Estimated by a model fitted to DFT

At the ML-predicted r2SCAN+rVV10 level, the BP (110) [F-43m]/TlSbTe2 (0001) [R-3m] interface shows a separation work of 0.5 J/m². According to ML-predicted r2SCAN+rVV10, the HfO2 (010) [Pbca]/AlGaN2 (100) [Pmc21] [wurtzite (11-20)] interface has a separation work of 4.6 J/m². According to ML-predicted r2SCAN+rVV10, the V2B3 (111) [Cmcm]/Sr (0001) [P63/mmc] interface has a separation work of 2.1 J/m². At the ML-predicted r2SCAN+rVV10 level, the C (0001) [P63/mmc]/Sr2NBr (10-11) [R-3m] interface (remark: this method failed a lab check: work of separation) shows a separation work of 0.3 J/m². According to ML-predicted r2SCAN+rVV10, the Nb3Te4 (10-10) [P63/m]/KF (100) [Fm-3m] interface (remark: this method failed a lab check: work of separation) has a separation work of 0.7 J/m². At the ML-predicted r2SCAN+rVV10 level, the NiAl (110) [Pm-3m]/KMgF3 (100) [Pm-3m] interface (remark: this method failed a lab check: work of separation) shows a separation work of 0.6 J/m². At the ML-predicted r2SCAN+rVV10 level, Im-3m V(100) on R-3m RbLaS2(10-14) (remark: this method failed a lab check: work of separation) shows a separation work of 1.2 J/m². According to ML-predicted r2SCAN+rVV10, the Ta2N (10-10) [P-31m]/HfZrO4 (001) [P-1] [baddeleyite (001)] interface (remark: this method failed a lab check: work of separation) has a separation work of 3.1 J/m². At the ML-predicted r2SCAN+rVV10 level, the LuIr2 (111) [Fd-3m]/LiTl (100) [Pm-3m] interface shows a separation work of 2.6 J/m². At the ML-predicted r2SCAN+rVV10 level, the Au (111) [Fm-3m]/PtSi (011) [Pnma] interface shows a separation work of 2.4 J/m². At the ML-predicted r2SCAN+rVV10 level, the CaZn2As2 (10-11) [P-3m1]/Ba2Bi2O5 (100) [P21/c] interface shows a separation work of 0.7 J/m². According to ML-predicted r2SCAN+rVV10, C2/m CuAl(11-2) on P21/m Nb2Se3(10-1) has a separation work of 1 J/m². At the ML-predicted r2SCAN+rVV10 level, the NbC (100) [Fm-3m]/YB4 (001) [P4/mbm] interface shows a separation work of 2.3 J/m². According to ML-predicted r2SCAN+rVV10, Fm-3m Ag(100) on P4/nmm TmOI(001) (remark: this method failed a lab check: work of separation) has a separation work of 0.6 J/m². According to ML-predicted r2SCAN+rVV10, I4/m Zr5Te4(100) on Pm-3m HfRu(100) has a separation work of 2.8 J/m². At the ML-predicted r2SCAN+rVV10 level, the InN (0001)B [P63mc]/InSe (0001) [R3m] interface shows a separation work of 0.4 J/m². According to ML-predicted r2SCAN+rVV10, the CuAlO2 (01-12) [R-3m]/TaON (111) [P21/c] interface has a separation work of 1.4 J/m². According to ML-predicted r2SCAN+rVV10, the TiB (001) [Pnma]/LaSe (100) [Fm-3m] interface has a separation work of 2 J/m². At the ML-predicted r2SCAN+rVV10 level, I4/mmm Pa(101) on P63/mmc Cr2AlC(0001) shows a separation work of 4.6 J/m². According to ML-predicted r2SCAN+rVV10, TiAl (101) on top of C49-type ZrSi2 (001) (remark: this method has passed no lab check, and failed one on pairs that react) has an ideal work of separation (W_sep) of 3.1 J/m². According to ML-predicted r2SCAN+rVV10, the NaCl (110) [Fm-3m]/SrZrO3 (001) [Pnma] interface has a separation work of 1.1 J/m². According to ML-predicted r2SCAN+rVV10, the ZrTe2 (0001) [P-3m1]/RbHoO2 (10-11) [R-3m] interface (remark: this method failed a lab check: work of separation) has a separation work of 0.3 J/m². At the ML-predicted r2SCAN+rVV10 level, the PdCu3 (100) [Pm-3m]/Nb2GaC (0001) [P63/mmc] interface shows a separation work of 4.6 J/m². At the ML-predicted r2SCAN+rVV10 level, the MoP (0001) [P-6m2]/Ga2O3 (0001) [R-3c] interface (remark: this method failed a lab check: work of separation) shows a separation work of 2.2 J/m². According to ML-predicted r2SCAN+rVV10, the LuIr2 (110) [Fd-3m]/TlI (001) [Cmcm] interface (remark: this method failed a lab check: work of separation) has a separation work of 1.4 J/m². At the ML-predicted r2SCAN+rVV10 level, the Sn (110) [I41/amd]/RbDyO2 (0001) [R-3m] interface (remark: this method failed a lab check: work of separation) shows a separation work of 0.4 J/m². At the ML-predicted r2SCAN+rVV10 level, the Ba2ZnN2 (001) [I4/mmm]/YF3 (010) [Pnma] interface shows a separation work of 0.5 J/m². At the ML-predicted r2SCAN+rVV10 level, Pmmn Cu3Sn(021) on P6/mmm LaCu2(0001) shows a separation work of 2.4 J/m². According to ML-predicted r2SCAN+rVV10, the PdAs2 (100) [Pa-3]/InAs (100) [F-43m] interface (remark: this method failed a lab check: work of separation) has a separation work of 1.4 J/m². At the ML-predicted r2SCAN+rVV10 level, the Y4C5 (100) [Pbam]/InSiTe3 (0001) [P-31m] interface (remark: this method failed a lab check: work of separation) shows a separation work of 1.2 J/m². According to ML-predicted r2SCAN+rVV10, the Dy (10-11) [P63/mmc]/BN (110) [F-43m] interface (remark: this method failed a lab check: work of separation) has a separation work of 2.4 J/m². According to ML-predicted r2SCAN+rVV10, F-43m ZnS(111)B on P-3m1 MgCl2(0001) has a separation work of 0.2 J/m².